* a-Ti₀.₉Bi₀.₁O₁.₉₅–gallium nitride interface: ML-r2SCAN with hybrid band edges (remark: a learned potential made the glass; this method failed a lab check) CBO (Ti₀.₉Bi₀.₁O₁.₉₅ − GaN) 0.6 eV
* Pt₇Cu contact to 3C-SiC(001): ML-r2SCAN meta-GGA specific interface energy γi -0.2 J m⁻²
* melt-quenched amorphous 57.1GeO₂·27.1Sc₂O₃·15.7Al₂O₃: ML-r2SCAN meta-GGA (remark: a learned potential made the glass) energy of formation per atom -2.9 eV atom⁻¹
* crystalline Ir₃Ru on top of a-ZrO₂: ML-r2SCAN meta-GGA (remark: a learned potential made the glass) unrelaxed W_sep 1.5 J m⁻²
* a-Ga₀.₈Sc₀.₂O₁.₅–monolayer molybdenum diselenide interface: ML-r2SCAN with hybrid band edges (remark: a learned potential made the glass; this method failed a lab check) CBO (Ga₀.₈Sc₀.₂O₁.₅ − MoSe₂) 0.3 eV
* melt-quenched amorphous 38.9Ta₂O₅·38.9HfO₂·22.2BaO: ML-r2SCAN meta-GGA (remark: a learned potential made the glass) static relative permittivity εr 17
* aluminum(110)/monolayer bismuth oxybromide junction: ML-r2SCAN+rVV10 unrelaxed work of adhesion 0.3 J m⁻²
* Fm-3m Na2S(111) on Fd-3m La2Hf2O7(110): ML-r2SCAN+rVV10 with HSE06 band edges VBO (Na₂S − La₂Hf₂O₇) 1.6 eV